# A fitted model's guesses

amorphous Si0.7Gd0.3O1.85 on Ge was studied in ML-r²SCAN with hybrid band edges (remark: a learned potential made the glass; this method failed a lab check), where its conduction band offset (Si0.7Gd0.3O1.85 relative to Ge) equals 4.0 eV.
Within ML-r²SCAN with hybrid band edges, amorphous P0.5Sc0.5O1.22N0.52 on In2AsP (remark: a learned potential made the glass; this method failed a lab check) is found to have a conduction band offset (P0.5Sc0.5O1.22N0.52 relative to In2AsP) of 3.6 eV.